Properties predicted by machine learning for known or invented materials (not first-principles results)

1. BiCuP2Se6 in P-31c: ML-r2SCAN+rVV10 m_e* 0.238 m0
2. hexagonal HfNb4Se11I4O7 in #189: ML-r2SCAN+rVV10 m_e* 1.26 m0
3. monoclinic Ca2GaGeP in #11: ML-r2SCAN+rVV10 m_e* 0.41 m0
4. Cs3Ce2GdNb6O21 in P4/mmm: ML-r2SCAN+U+rVV10 m_e* 0.58 m0